Task: estimate the ML-DFT-r2SCAN result for Ir2Sr2Mg (Immm).
Answer: longitudinal sound speed 3.67 km/s

Q: What does ML-DFT-r2SCAN give for Hf16C15 (R-3m)?
A: The longitudinal sound speed is 6.15 km/s.

Task: estimate the ML-DFT-r2SCAN result for Ti3GeO (Pm-3m).
Answer: longitudinal sound speed 6.78 km/s

Q: What does ML-DFT-r2SCAN give for Au3Ca2La2 (P3m1)?
A: The longitudinal sound speed is 2.94 km/s.

Q: What does ML-r2SCAN+U give for InFeAl2O6 (P21/c)?
A: The longitudinal sound speed is 7.79 km/s.

Task: estimate the ML-DFT-r2SCAN result for Hf3Sc3N (Fd-3m).
Answer: longitudinal sound speed 4.75 km/s

Q: What does ML-DFT-r2SCAN give for BiMgO(SbO4) (P-1)?
A: The longitudinal sound speed is 4.66 km/s.

Q: What does ML-DFT-r2SCAN give for Ga2Sc4N (I4/mmm)?
A: The longitudinal sound speed is 6.18 km/s.

Task: estimate the ML-DFT-r2SCAN result for ZnPdRhSr2 (Pm).
Answer: longitudinal sound speed 3.69 km/s

Q: What does ML-DFT-r2SCAN give for La4Pt3Cu (Pmm2)?
A: The longitudinal sound speed is 3.20 km/s.

Task: estimate the ML-r2SCAN+rVV10 result for Ti4AsCu5 (C2/m).
Answer: longitudinal sound speed 5.57 km/s

Q: What does ML-DFT-r2SCAN give for Cu2C3Fe3 (P-62m)?
A: The longitudinal sound speed is 6.61 km/s.